At the ML-r2SCAN level, tetragonal ordered AcAs0.5P0.5 (space group P4/mmm, #123) shows a shear modulus G of 43 GPa.
At the ML-r2SCAN level, hexagonal strontium hydride (SrH2) (space group P6_3/mmc, #194) shows a bulk modulus K of 39 GPa.
At the ML-r²SCAN+rVV10 level, trigonal PdThSe2 (space group P3m1, #156) shows an electron band mass of 1.3 mₑ.
According to ML-r2SCAN, a Pd3Lu/a-HfO2 gate stack (remark: a learned potential made the glass; this method failed a lab check) has an effective workfunction Φ_eff of 4.2 eV.